Estimates for ideal, clean interfaces

estimated r²SCAN+rVV10 gives cubic ZnS(100) deposited on scheelite HfGeO4(001) a separation work of 0.53 J/m^2. estimated r²SCAN+rVV10 gives orthorhombic SrSi6N8(010) deposited on 4H SiC(10-10) a separation work of 2.56 J/m^2. estimated r²SCAN+rVV10 gives rhombohedral Ni3Se2(01-12) deposited on orthorhombic LaRh(010) a separation work of 2.13 J/m^2. estimated r²SCAN+rVV10 gives Fm-3m TaN(100) on P6/mmm VB2(10-11) a separation work of 3.17 J/m^2. estimated r²SCAN+rVV10 gives D03 LaMg3(100) deposited on cubic LuMg(100) a separation work of 2.4 J/m^2. estimated r²SCAN+rVV10 gives orthorhombic Hf3AlN(021) deposited on cubic TmMg(110) a separation work of 2.81 J/m^2. estimated r²SCAN+rVV10 predicts that L12 Ni3Si(110) deposited on SiO2(110) (I-42d) (remark: this method failed a lab check: work of separation) has a separation work of 1.9 J/m^2. estimated r²SCAN+rVV10 gives Pnma Cr3C2(100) on Fd-3m Co3O4(100) (remark: this method failed a lab check: work of separation) a separation work of 4.21 J/m^2. estimated r²SCAN+rVV10 predicts that cubic Laves phase NdMg2(111) deposited on α-Tl(10-11) has a separation work of 1.52 J/m^2. estimated r²SCAN+rVV10 gives cubic ZrRh3(100) deposited on cubic SrPd2(111) a separation work of 2.53 J/m^2. estimated r²SCAN+rVV10 predicts that tetragonal Zr3Te(110) deposited on orthorhombic perovskite NaMgF3(010) (remark: this method failed a lab check: work of separation) has a separation work of 1.04 J/m^2. estimated r²SCAN+rVV10 gives cubic PdCu3(110) deposited on cubic Nb3Pt(110) a separation work of 4.71 J/m^2. estimated r²SCAN+rVV10 predicts that cubic HfC(100) deposited on tetragonal Pr2O2Te(103) (remark: this method failed a lab check: work of separation) has a separation work of 1.18 J/m^2. estimated r²SCAN+rVV10 predicts that fluorite-type PtIn2(111) deposited on monoclinic ZrTe3(001) has a separation work of 0.8 J/m^2. estimated r²SCAN+rVV10 gives C2/c Cu6Sn5(001) on Fm-3m ScS(100) a separation work of 1.1 J/m^2. estimated r²SCAN+rVV10 gives Pnma NiGe(101) on I4/mmm Ca4P2O(101) (remark: this method failed a lab check: work of separation) a separation work of 1.55 J/m^2.